Estimated by a model fitted to DFT

* zinc-blende CdTe [F-43m], N interstitial and substitutional As on the Te site on neighbouring sites: surrogate HSE06 reaction energy gain for As_Te(0) + N_i(+1) → As_Te–N_i(+1) 1.12 eV
* monoclinic ZrO2, first-neighbour pair formed by substitutional N on the O site and Ba substituting for Zr: ML-estimated HSE06 (remark: shallow levels aren't counted) thermodynamic +5/+3 level above the valence band 0.63 eV
* wurtzite AlN, substitutional Ga on the N sublattice next to a Si_Al substitution: surrogate HSE06 (remark: shallow levels aren't counted) transition level above valence band (0/-1) 3.91 eV
* SiC [F-43m], interstitial Ni diffusion, 3C, charge +2: estimated r2SCAN rate-limiting migration barrier 2.8 eV
* zinc-blende GaSb, Si on Ga's site next to interstitial Cu: estimated HSE06 fixed-charge binding energy for Si_Ga(+1) + Cu_i(+1) → Si_Ga–Cu_i(+2) -0.21 eV
* ZB GaAs, Co interstitial next to As occupying one Ga site: surrogate HSE06 complex binding energy with E_F at mid-gap 0.27 eV
* SrTiO3, Cl_i [+3], tetragonal: ML-estimated r2SCAN migration barrier 1.52 eV
* sapphire (Al2O3), complex of O at an interstitial site and a single Zn atom replacing Al at nearest-neighbour separation: ML-estimated HSE06 (remark: shallow levels aren't counted) transition level for +1/0 relative to the VBM 0.84 eV